Estimated by a model fitted to DFT

formula; symmetry; case; functional; remark; result
bixbyite In2O3; Ia-3; Ni_In-Zn_In complex; ML-predicted HSE06; -; pair binding energy for a Fermi level at the host's own trapped hole's level 0.42 eV
wurtzite GaN; P63mc; nearest-neighbour configuration of a single Y atom replacing Ga and the P_N substitutional defect; ML-predicted HSE06; -; binding energy for E_F pinned at the valence band's top 0.24 eV
TiO2; P42/mnm; zinc migration by the interstitial mechanism, rutile, charge 0; ML-estimated r2SCAN; -; rate-limiting migration barrier 0.67 eV
cubic diamond (C); -; nearest-neighbor pair of a Co_i interstitial and B on the C site; ML-predicted HSE06; -; binding energy in the neutral charge state 5.42 eV
hafnon, HfSiO4; -; complex of a Sr_Hf substitution and Zr at a Si site; ML-HSE06; -; charge-neutral pair binding energy 0.32 eV
Si2N2O; Cmc21; one La atom in place of a host Si atom immediately neighbouring the Cd_Si substitutional defect; estimated HSE06; -; binding energy for Cd_Si(-1) + La_Si(-1) → Cd_Si–La_Si(-2) -0.01 eV
silicon; -; Pt at a Si site paired with a N interstitial; ML-estimated HSE06; -; binding energy evaluated at mid-gap 1.47 eV
ferroelectric orthorhombic HfO2; -; vacancy left by a missing Hf atom next to the Lu_Hf substitutional defect; estimated HSE06; -; binding energy (positive if they attract) (Lu_Hf(-1) + v_Hf(-4) → Lu_Hf–v_Hf(-5)) -0.48 eV
3C-SiC; -; one Br atom in place of a host C atom and an extra Ni atom between lattice sites side by side; ML-HSE06; -; complex binding energy, Br_C(+3) + Ni_i(0) → Br_C–Ni_i(+3) 0.08 eV
α-quartz SiO2; -; single Cu interstitial adjacent to a vacancy left by a missing O atom; ML-predicted HSE06; -; neutral complex dissociation energy 1.78 eV
tetragonal SrTiO3; -; first-neighbour pair formed by In on the Sr sublattice and Fe at a site normally held by Sr; estimated HSE06; -; binding energy (attraction positive) for Fe_Sr(+1) + In_Sr(+1) → Fe_Sr–In_Sr(+2) -0.02 eV
bixbyite Y2O3; -; interstitial W atoms, q = +1; estimated r2SCAN; -; long-range migration barrier 1.89 eV
α-Al2O3; -; complex of S substituting for O and substitutional Ta on the Al sublattice; ML-predicted HSE06; shallow levels aren't counted; +1/0 thermodynamic level (from VBM) 5.71 eV
2H-WS2; P63/mmc; Ta on W's site next to Ta on W's site; estimated HSE06; -; energy released by the reaction Ta_W(-1) + Ta_W(-1) → Ta_W–Ta_W(-2) -0.63 eV
alpha-quartz GeO2; P3121; K_Ge-Mg_Ge complex; ML-estimated HSE06; -; binding energy associated with K_Ge(-3) + Mg_Ge(-2) → K_Ge–Mg_Ge(-5) -2.28 eV
rutile SnO2; -; nearest-neighbor pair of Fe on the Sn site and Ba substituting for Sn; ML-predicted HSE06; shallow levels aren't counted; transition level above valence band (+1/0) 0.72 eV
YOF; -; +3 state of the Mn interstitial, rhombohedral; surrogate r2SCAN; -; migration barrier 1.78 eV
monoclinic Ga2O3; -; Li at a site normally held by Ga directly beside the P_O substitutional defect; estimated HSE06; shallow levels aren't counted; transition level above valence band (+3/+1) 2.68 eV
h-BN; -; complex of N replacing a B atom and interstitial Li; ML-estimated HSE06; shallow levels aren't counted; +2/+1 thermodynamic level (from VBM) 0.2 eV
zinc-blende InP; -; interstitial Mo atoms [+2]; estimated r2SCAN; -; migration barrier 1.16 eV
cuprite Cu2O; -; As substituting for O immediately neighbouring substitutional Ba on the Cu site; ML-HSE06; shallow levels aren't counted; thermodynamic charge transition level (+2/+1) from the valence band 0.15 eV
GaSb; -; Si_Ga with a neighbouring V_Ga [-1], zinc-blende; ML-r2SCAN; -; migration energy 1.72 eV
romarchite (SnO); -; nearest-neighbour configuration of the P_Sn substitutional defect and Lu substituting for Sn; ML-HSE06; -; binding energy (positive if they attract) (Fermi level at mid-gap) 0.46 eV
rhombohedral LaAlO3; -; substitutional yttrium on the aluminum sublattice next to interstitial fluorine; ML-predicted HSE06; -; binding energy for Y_Al(0) + F_i(-1) → Y_Al–F_i(-1) 0.58 eV
cubic ZnS; -; extra Be atom between lattice sites in the first coordination shell of an extra Mn atom between lattice sites; estimated HSE06; -; binding energy evaluated at mid-gap -0.47 eV
ZB GaAs; -; F occupying one As site directly beside the In_Ga substitutional defect; ML-predicted HSE06; shallow levels aren't counted; 0/-2 thermodynamic level below the CBM 0.06 eV
germanium; -; 1NN complex of Ag on the Ge sublattice with a single S atom replacing Ge; surrogate HSE06; -; binding energy of the neutral pair 2.09 eV
wurtzite AlN; -; Se on N's site next to Sr on Al's site; surrogate HSE06; shallow levels aren't counted; transition level above valence band (+3/+2) 0.12 eV
scandia; Ia-3, cubic; interstitial vanadium diffusion, bixbyite, q=0; estimated hybrid DFT (HSE06); -; migration barrier 1.65 eV
ZnSe; -; substitutional Ge on the Zn sublattice diffusing with a Zn vacancy in charge state 0, zinc-blende; ML-predicted r2SCAN; -; energy barrier for diffusion (excluding formation) 1.75 eV
CdTe; F-43m; interstitially diffusing Pd with charge +2, zinc-blende; surrogate r2SCAN; -; migration barrier 0.68 eV
CaF2; -; interstitial Sn in the +4 charge state, fluorite-type; ML-predicted HSE06; -; long-range migration barrier 2.79 eV